Output of a DFT surrogate for possibly hypothetical materials (not first-principles results):

When CaAgAsO4 (I-4) is calculated with ML-r²SCAN (remark: without LO-TO splitting), the highest Γ-point phonon frequency is 809 cm-1.
We ran ML-r²SCAN on SrP6N12H4 (Cmce, #64) (remark: without LO-TO splitting) and found that its highest Γ-point phonon frequency is 3429 cm-1.